Estimates, from a fitted model

# ML-estimated band-gap energy [electronvolts]; ML-estimated total thermal conductivity [W/mK]; ML-estimated volume per atom [Å³]
calcium barium silver arsenide (Ca0.8Ba0.2AgAs): 0.49 1.28 22.6
Cd3WC2O10: 3.9 1.41 12.14
lutetium terbium vanadium oxide (Lu0.17Tb0.83VO4): 3.6 7.0 13.49
thallium cadmium iron chloride (Tl3CdFe2Cl17): 2.2 0.78 27.3
copper silver oxide (Cu1.2Ag0.6O): 2.0 2.88 13.81
Sr2Mg2Cd2Sn3Se12: 2.0 0.65 27.8
GeS0.2Se0.8: 1.2 1.37 22.3
Cs3Tb1.63Sb0.37Cl9: 4.5 0.476 32.7
cesium rubidium lutetium chloride (Cs2RbLuCl6): 7.1 0.75 35.0
Ti2Ag2As2S11: 1.5 1.02 21.0
Ba3Hf2MgTa2O13: 4.3 2.04 13.56
Sr3As0.092P0.828O0.06Sb: 1.3 1.12 32.8
chromium cadmium telluride (Cr2CdTe4): 0.68 2.19 27.4
Cu2.06Zn1.02Ge0.57Si0.41Se2S2: 2.0 1.61 20.0
Li2Al2SiO6: 7.8 5.1 10.40
InP0.9Sb0.1: 1.1 14.0 26.2
Cu7SnTe5I: 0.9 1.09 24.0
OI: 2.5 2.23 23.6
Pb0.6Fe0.4Te0.6Se0.35S0.05: 0.39 0.56 27.5
SnGeSe3: 1.6 1.18 27.0
europium lanthanum beryllium oxide (EuLa2BeO5): 2.7 2.33 13.26
copper gold sulfide (CuAuS4): 0.9 2.82 19.12
Bi1.2B0.8Te3: 0.38 0.82 30.4
ytterbium gallium oxide (YbGaO3): 3.9 6.0 11.23
Fe1.68Ti0.32O3: 2.0 5.9 10.66
zirconium cerium oxide (Zr0.94Ce0.06O2): 4.4 5.5 11.59
B0.9Al0.1As: 1.8 231 14.54
TaAgS2O7: 3.6 1.45 13.73
BaNa3ScPtO5: 2.6 1.58 14.14
Nb2PdSe0.12S5.88: 0.8 10.3 19.04
Cr0.6Cs0.4GeTe3: 0.22 0.61 32.0
Na4C9Se9: 2.4 1.71 21.9